None of the values below was calculated or measured; each is a machine-learned estimate of what the named method would yield. Some random noise has been added.

Within the ML-estimated hybrid DFT (HSE06) approximation, the pair binding energy for neutral defects (positive means attraction) for a pair made of Au in an interstitial position and substitutional Ti in diamond-cubic germanium takes the value 2.1 eV.
Method: ML-estimated hybrid DFT (HSE06); property: pair binding energy (neutral defects, energy cost of separating the pair); structure: a vacancy of Si next to interstitial Pd in zinc-blende SiGe (F-43m, an ordered alloy); value: 3.2 eV.
Note on Si containing Hf at an interstitial site attached to the Te2V complex: capture energy (drop in energy on adding one neutral interstitial to the neutral cluster) with ML-estimated hybrid DFT (HSE06) is about 1.9 eV.
For a system consisting of Al at an interstitial site trapped by a single P2V defect in diamond-cubic germanium (remark: all defects neutral), the ML-estimated hybrid DFT (HSE06) interstitial trapping energy is about 5.0 eV.
For reference, the ML-estimated hybrid DFT (HSE06) binding energy Eb (positive means attraction) for neutral defects for the Co-Ta pair (Co_{Ge}–Ta_{Ge}) in zincblende Si0.5Ge0.5 (modeled as an ordered alloy) is about 1.8 eV.
For a Ba substitutional adjacent to Al in an interstitial position in diamond-cubic germanium, the ML-estimated hybrid DFT (HSE06) Eb (positive means attraction) for neutral defects is about 2.7 eV.
ML-estimated hybrid DFT (HSE06) pairing energy for neutral defects (energy cost of separating the pair) for the Ta<sub>i</sub>-Hf<sub>i</sub> complex in diamond-cubic Ge (Fd-3m, no. 227): about 1.6 eV.
Modelling the complex formed when one Zn atom in an interstitial position joins a vacant site bordered by one P in substitutional positions in germanium (remark: all defects neutral) with ML-estimated hybrid DFT (HSE06), one finds that the interstitial-to-cluster binding energy is 4.6 eV.
We consider a defect pair of Sc at a substitutional site and a Pt interstitial defect (Sc(Si)–Pt(i)) in silicon (Si), for which the ML-estimated hybrid DFT (HSE06) binding energy (positive if they attract) (between neutral defects) is 3.1 eV.
For a vacancy decorated with four C on adjacent substitutional sites in germanium with an extra vanadium atom between lattice sites attached, the ML-estimated hybrid DFT (HSE06) interstitial binding energy (relative to the existing neutral cluster and a distant neutral interstitial, positive if bound) is about 4.8 eV.
The ML-estimated hybrid DFT (HSE06) data give the E_bind for neutral pair from neutral constituents (positive if bound) for Br on Ge's site next to S on Ge's site in diamond-cubic Ge (Fd-3m) as about 2.2 eV.
For a complex of one vacancy and one C and one S on adjoining lattice sites in diamond cubic silicon (Fd-3m) (remark: all defects neutral), we find the ML-estimated hybrid DFT (HSE06) total vacancy-dopant binding energy to be 3.8 eV.
The ML-estimated hybrid DFT (HSE06) number for the interstitial binding energy (relative to the existing neutral cluster and a distant neutral interstitial, positive if bound) of the complex formed when a single Mn interstitial joins a vacant site bordered by one B in substitutional positions in diamond cubic silicon (Fd-3m, cubic) is 4.13 eV.
With the ML-estimated hybrid DFT (HSE06) functional, the Eb for neutral pair from neutral constituents (positive = bound) for H on Si's site next to Sc on Si's site in diamond cubic Si (Fd-3m) works out to 3.1 eV.
The short answer is that the ML-estimated hybrid DFT (HSE06) complex binding energy (neutral defects, positive means attraction) for Na on Si's site next to interstitial H in zinc-blende SiGe (F-43m, an ordered alloy) is 1.8 eV.
The ML-estimated hybrid DFT (HSE06) prediction for the pairing energy for neutral pair from neutral constituents (> 0 is attractive) of the Ca-La pair (Ca_Ge–La_Ge) in zincblende SiGe (atomically ordered alloy) is 1.92 eV.
With ML-estimated hybrid DFT (HSE06), the interstitial binding energy (relative to the existing neutral cluster and a distant neutral interstitial, positive if bound) for the defect in Ge made by adding Pt at an interstitial site to a vacancy with three Al on neighbouring lattice sites is about 3.65 eV.
Q: What is the ML-estimated hybrid DFT (HSE06) binding energy Eb (neutral pair from neutral constituents, positive = bound) for Sr on Si's site next to interstitial H in zinc-blende SiGe (F-43m, an ordered alloy)? A: about 2.2 eV.
